However they are worded, all statements below give machine-learned estimates of the named method's results, not calculations or measurements. Some random noise has been added.

In the case of a vacancy of C next to Bi on Si's site in 4H-SiC (P63mc), the binding energy (positive if they attract) (between neutral defects) from ML-estimated HSE06 is 3.2 eV.
For zirconium at an interstitial site adjacent to nickel at an interstitial site (Zr(i)–Ni(i)) in monoclinic hafnium dioxide, ML-estimated HSE06 gives the E_bind (> 0 is attractive) for neutral pair from neutral constituents as about -0.61 eV.
Modelling a Mo interstitial defect adjacent to F on a lattice site in carbon (#227) with ML-estimated HSE06, one finds that the association energy (neutral defects, isolated defects minus complex) is 7.2 eV.
Using ML-estimated HSE06, we find that the pairing energy for neutral pair from neutral constituents (energy cost of separating the pair) for aluminum in an interstitial position paired with silicon-site zinc in zircon (ZrSiO4) is 8.02 eV.
In this work, the binding energy (positive means attraction) for neutral defects for a Bi-for-Si substitution next to a Pd interstitial in zircon-type HfSiO₄ at the ML-estimated HSE06 level is 2.2 eV.
Density functional theory with ML-estimated HSE06 puts the complex binding energy (neutral pair from neutral constituents, energy cost of separating the pair) for the Y-Br pair (Y$_{\mathrm{Zr}}$–Br$_{\mathrm{O}}$) in zircon (ZrSiO$_{4}$) at about 5.5 eV.
Q: What is the ML-estimated HSE06 association energy for neutral defects (energy released on pairing) for Mg on Ce's site next to interstitial Hf in ceria (CeO2) (Fm-3m)? A: 5.6 eV.
In the ML-estimated HSE06 description of a complex of a S atom occupying a N lattice site and a Co atom occupying a B lattice site in h-boron nitride (P63/mmc, No. 194), the binding energy (positive if they attract) (between neutral defects) is about 3.5 eV.
Estimated pairing energy (neutral pair from neutral constituents, energy cost of separating the pair) for the Ag_Mg–Fe_i center in MgO (ML-estimated HSE06): 5.2 eV.
For the binding energy (positive if they attract) (between neutral defects) of a vacancy on the Si sublattice adjacent to the Au interstitial (V_Si–Auᵢ) in sinoite (Si₂N₂O), ML-estimated HSE06 yields 6.02 eV.
With exchange and correlation described by ML-estimated HSE06, the complex binding energy (positive if bound) for neutral pair from neutral constituents for a Fe_i-Pd_i pair in fluorite CeO2 is 1.5 eV.
What does ML-estimated HSE06 give for the binding energy Eb (positive means attraction) for neutral pair from neutral constituents of a pair made of substitutional Al on the Hf site and substitutional As on the Hf site in hafnon (hafnium orthosilicate)? 4.42 eV.
For the binding energy Eb (positive if bound) for neutral defects of the C_i–P_Ti center in rutile (TiO2), ML-estimated HSE06 yields 3.45 eV.
The entry for H incorporated on the O sublattice next to Re incorporated on the Si sublattice (H(O)–Re(Si)) in hafnon (HfSiO4) records the ML-estimated HSE06 binding energy (positive if they attract) (between neutral defects) as 1.1 eV.
Note that the ML-estimated HSE06 pair binding energy for neutral pair from neutral constituents (positive = bound) for substitutional Mn on the In site next to a Ru interstitial (Mn_In–Ru_i) in CuAu-I ordered In0.5Ga0.5As (ordered alloy structure) is 1.0 eV.
This section concerns a complex of a Bi-for-Se substitution and a S-for-Se substitution in zinc-blende ZnSe, whose Eb for neutral pair from neutral constituents (positive = bound) in ML-estimated HSE06 is 0.2 eV.
